# ML estimates for possibly hypothetical materials (not simulated directly)

V2LuNa3O8 in P21/m was studied in ML-r²SCAN shifted to the HSE06 gap, where its static index of refraction (electronic only) equals 1.87.